- Sb2Se2O (space group No. 12): ML-r2SCAN and r2SCAN+rVV10 R (below E_g) 0.27
- Sr5SiGeN6 (space group P-3m1): ML-HSE06 R (below E_g) 0.14
- Fr2Mg3AlNi4F23 (space group P2/m): ML-HSE06 R (below E_g) 0.049
- ordered AgAlSe0.5S1.5 (space group No. 5): ML-r2SCAN R (below E_g) 0.16